Machine-learning estimates for possibly hypothetical materials:

Ga$_{3}$Rh$_{3}$Ge$_{2}$Si [P-62m] was studied in ML-DFT (r2SCAN), where its highest plasma frequency ω$_{p}$ in any direction equals 5.28 eV.

Y$_{14}$Ti$_{2}$NbNi$_{7}$P$_{15}$ [P-3m1] was studied in ML-DFT (r2SCAN), where its highest plasma frequency ω$_{p}$ in any direction equals 2.52 eV.

Ba$_{2}$SrPt$_{2}$ [P4/mbm] was studied in ML-DFT (r2SCAN), where its highest plasma frequency ω$_{p}$ in any direction equals 1.65 eV.

SiAgY$_{2}$ [P4/mmm] was studied in ML-DFT (r2SCAN), where its highest plasma frequency ω$_{p}$ in any direction equals 3.70 eV.

La$_{5}$Pd$_{2}$Sn [I4/mcm] was studied in ML-DFT (r2SCAN), where its highest plasma frequency ω$_{p}$ in any direction equals 2.12 eV.

Within ML-r²SCAN+U, Pb2Zn2Ga2V7Sn2O22 [P-3m1] is found to have a highest plasma frequency ω$_{p}$ in any direction of 0.79 eV.

Within ML-DFT (r2SCAN), ordered BaIn$_{0.5}$Ga$_{3.5}$ [P-4m2] is found to have a highest plasma frequency ω$_{p}$ in any direction of 4.76 eV.

Within ML-DFT (r2SCAN), Y$_{9}$Cd$_{2}$Sn$_{5}$PdSe$_{14}$ [I-42m] is found to have a highest plasma frequency ω$_{p}$ in any direction of 3.55 eV.

Within ML-DFT (r2SCAN), Ba$_{2}$LaRh$_{4}$Sb$_{3}$ [P-4m2] is found to have a highest plasma frequency ω$_{p}$ in any direction of 2.77 eV.

Within ML-DFT (r2SCAN), NaTl9Te6 [I-4m2] is found to have a highest plasma frequency ω$_{p}$ in any direction of 0.93 eV.

YIrSi$_{2}$ [Pnma] was studied in ML-DFT (r2SCAN), where its highest plasma frequency ω$_{p}$ in any direction equals 2.95 eV.

CaSn8 [I4/mmm] was studied in ML-DFT (r2SCAN), where its highest plasma frequency ω$_{p}$ in any direction equals 6.35 eV.